- SiZr2 in Cmcm, (001) surface: ML-r2SCAN work function 3.78 eV
- CsNaS in P4/nmm, (001) slab: ML-RPBE adsorption energy of H2O by RPBE -0.31 eV
- Y2LaTe3 in Immm: ML-r2SCAN bulk modulus 63 GPa
- BAs(001) contacted by Mo: ML-r2SCAN interface energy 1.49 J/m²
- KSnBi in Imm2: ML-HSE06 with spin-orbit coupling where it matters, over all directions mean electron mass 0.235 m_e
- Ge0.71875Si0.28125/Ge0.75Si0.25 heterojunction, (001) orientation, at the in-plane lattice constant of Si0.25Ge0.75: ML-HSE06 + spin-orbit coupling (remark: this method failed a lab check) hole barrier from the first layer into the second -0.03 eV
- melt-quenched amorphous Ga–Al–O–N (37 at.% Ga, 3.7 at.% Al, 55.7 at.% O and 3.6 at.% N): an ML model of a learned potential density 4.20 g/cm³
- CsICl2(11-20) [R-3m] deposited on IrF3(0001) [R-3c]: ML-r2SCAN+rVV10 with HSE06 band edges valence offset (film less substrate) -0.53 eV
- monolayer ZrS2 on Pd(100): ML-r2SCAN+rVV10 unrelaxed work of separation 1.79 J/m²
- PbV2O7 in Pa-3, (100) slab: ML-r2SCAN ionization energy 8.68 eV
- Ca5Zn4 in P63/mcm, neutral Ca vacancy (VCa), in the calcium-rich limit: ML-r2SCAN defect formation energy 1.12 eV
- Ce2Ti3Ag6Hg3Se3S15 in Pna21: ML-r2SCANh static permittivity 13.2